All results below come from a machine-learned surrogate that estimates what the named method would give; none is a calculation or measurement. Some random noise has been added.

Evaluating the pair binding energy (energy cost of separating the pair) for neutral pair from neutral constituents for the Zr-F pair (Zr_i–F_S) in zinc-blende ZnS (F-43m) with ML-HSE06 gives 2.0 eV.
The ML-HSE06 result for the complex binding energy (neutral defects, energy released on pairing) of Li on Ge's site next to interstitial Ru in zinc-blende SiGe (F-43m, an ordered alloy) is about 2.6 eV.
With ML-HSE06, the binding energy Eb (neutral defects, positive if bound) for a tellurium substitutional adjacent to a palladium substitutional in germanium is about 1.8 eV.
In this work, the relaxed work of separation for the Ir(001)/Pd₂Si(101̄1) (Fe2P structure) interface with an amount of N equivalent to 3/4 ML (remark: not checked against measurements) at the ML-r²SCAN level is 1.37 J m⁻².
Modelling the Cl<sub>F</sub>–Cu<sub>i</sub> complex in cubic CaF<sub>2</sub> with ML-HSE06, one finds that the binding energy for neutral pair from neutral constituents (energy released on pairing) is -0.2 eV.
If ML-HSE06 is used for a Pt interstitial defect adjacent to a Ni interstitial defect (Ptᵢ–Niᵢ) in diamond cubic Si (Fd-3m), the resulting pair binding energy for neutral pair from neutral constituents (isolated defects minus complex) is about 1.31 eV.
Here the binding energy Eb (neutral pair from neutral constituents, > 0 is attractive) for a vacancy of O next to Re on Zn's site in InGaZnO4 (P2/m, an ordered alloy) is given by ML-HSE06 as about 0.34 eV.
For the pair binding energy (neutral pair from neutral constituents, isolated defects minus complex) of the niobium-palladium pair (Nb_In–Pdᵢ) in InP, ML-HSE06 yields 1.3 eV.
In ML-r2SCAN+rVV10, the relaxed work of adhesion associated with CuZn(110) on GaN(101̄0) (wurtzite structure) with 4.1e14 atoms/cm² of O where the two meet (remark: this method failed its lab check) is about 1.55 J m⁻².
For a system consisting of the Pt₂Si/SiGe(001) interface with S at a site normally held by Si (remark: an idealized interface), the ML-r²SCAN segregation energy (negative when the best interface site is more stable than a site inside the semiconductor) is -0.2 eV.
Modelling the W-Li pair (W_{Zr}–Li_{i}) in monoclinic zirconium(IV) oxide (#14) with ML-HSE06, one finds that the binding energy E_b (energy cost of separating the pair) for neutral pair from neutral constituents is about 3.3 eV.
For chlorine at the oxygen position complexed with titanium at an interstitial site (Cl$_{\mathrm{O}}$–Ti$_{\mathrm{i}}$) in cassiterite (SnO$_{2}$), the ML-HSE06 association energy for neutral pair from neutral constituents (energy cost of separating the pair) is -0.6 eV.
